Surrogate-model predictions

## P-62m TaN(10-11) on F-43m ZnS(100)
estimated r2SCAN+rVV10 results
remark: this method failed a lab check: work of separation
ideal work of separation (W_sep): 1.27 J m-2

## I4/mcm Zr2Ni(211) on I-42d CuBSe2(101)
estimated r2SCAN+rVV10 results
remark: this method failed a lab check: work of separation
ideal work of separation (W_sep): 3.04 J m-2

## SrMnO3 (100)/Cu3TaS4 (110) interface
estimated r2SCAN+rVV10 results
ideal work of separation (W_sep): 1.06 J m-2

## Pd (001) coating on NaF (110)
estimated r2SCAN+rVV10 results
remark: this method failed a lab check: a work of adhesion's change between two substrates
separation work: 0.7 J m-2

## P3221 SiO2(10-11) on P213 OsSi(100)
estimated r2SCAN+rVV10 results
ideal work of separation (W_sep): 2.3 J m-2

## Immm Ti3B4(001) on P42/mnm IrO2(110)
estimated r2SCAN+rVV10 results
ideal work of separation (W_sep): 5.41 J m-2

## I41/amd WB(001) on Pnma Pt2Ge3(100)
estimated r2SCAN+rVV10 results
ideal work of separation (W_sep): 2.92 J m-2

## Hf (0001)/TaB2 (10-12) interface
estimated r2SCAN+rVV10 results
ideal work of separation (W_sep): 4.54 J m-2

## ZnGeAs2 (100)/AgCl (110) interface
estimated r2SCAN+rVV10 results
ideal work of separation (W_sep): 0.76 J m-2

## Re (0001) coating on NbB (111)
estimated r2SCAN+rVV10 results
remark: this method has passed no lab check, and failed one on pairs that react
separation work: 5.1 J m-2

## Al (001) coating on WSi2 (101)
estimated r2SCAN+rVV10 results
remark: this method has passed no lab check, and failed one on pairs that react
separation work: 2.66 J m-2

## P63/mmc Hf(0001) on R-3m Bi4Se3(0001)
estimated r2SCAN+rVV10 results
ideal work of separation (W_sep): 2.99 J m-2